| Crystal | Functional | Remark | Result |
|---|---|---|---|
| interface of AlSb with Mg0.875Cd0.125Se, strained to GaSb (110) | ML-HSE06+SOC | this method failed a lab check | barrier height for holes going from AlSb to Cd0.125Mg0.875Se 2.07 eV |
| interface of Zn0.375Mg0.625Se0.375Te0.625 with Al0.8125Ga0.1875As0.25Sb0.75, strained to GaAs0.75Sb0.25 (001) | ML-HSE06+SOC | this method failed a lab check | barrier height for holes going from Zn0.375Mg0.625Se0.375Te0.625 to Al0.8125Ga0.1875As0.25Sb0.75 -1.04 eV |
| In0.25Al0.75As0.375P0.625/AlAs0.6875P0.3125 on InP(001) | ML-HSE06+SOC | this method failed a lab check | barrier height for holes going from In0.25Al0.75As0.375P0.625 to AlAs0.6875P0.3125 -0.02 eV |
| Zn0.5625Cd0.4375Se/Al0.9375Ga0.0625As0.9375Sb0.0625 on GaAs(001) | ML-HSE06+SOC | this method failed a lab check | barrier height for holes going from Zn0.5625Cd0.4375Se to Al0.9375Ga0.0625As0.9375Sb0.0625 -0.52 eV |
| interface of In0.0625Al0.125Ga0.8125N with Ga0.125Al0.875N, strained to GaN (0001) | ML-HSE06+SOC | this method failed a lab check | barrier height for holes going from In0.0625Al0.125Ga0.8125N to Al0.875Ga0.125N 0.46 eV |
| GaAs/MgSe on Zn0.625Cd0.375Se(001) | ML-HSE06+SOC | this method failed a lab check | barrier height for holes going from GaAs to MgSe 1.92 eV |
| interface of GaSb with Ga0.25In0.75P, strained to GaAs (001) | ML-HSE06+SOC | this method failed a lab check | barrier height for holes going from GaSb to In0.75Ga0.25P 1.47 eV |
| interface of Ga0.8125In0.1875Sb with Ga0.875Al0.125As0.5625P0.4375, strained to GaAs0.1875Sb0.8125 (001) | ML-HSE06+SOC | this method failed a lab check | barrier height for holes going from In0.1875Ga0.8125Sb to Ga0.875Al0.125As0.5625P0.4375 0.61 eV |
| InAs/In0.1875Ga0.8125As0.25P0.75 on InP(001) | ML-HSE06+SOC | this method failed a lab check | barrier height for holes going from InAs to In0.1875Ga0.8125As0.25P0.75 0.20 eV |
| GaAs0.6875Sb0.3125/In0.8125Ga0.1875As0.625Sb0.375 on GaSb(001) | ML-HSE06+SOC | this method failed a lab check | barrier height for holes going from GaAs0.6875Sb0.3125 to In0.8125Ga0.1875As0.625Sb0.375 0.11 eV |
| AlAs0.6875P0.3125/AlP on Al0.8125Ga0.1875As(001) | ML-HSE06+SOC | this method failed a lab check | barrier height for holes going from AlAs0.6875P0.3125 to AlP 0.24 eV |
| interface of Ga0.5In0.5P with AlAs, strained to In0.125Al0.875As (001) | ML-HSE06+SOC | this method failed a lab check | barrier height for holes going from In0.5Ga0.5P to AlAs 0.11 eV |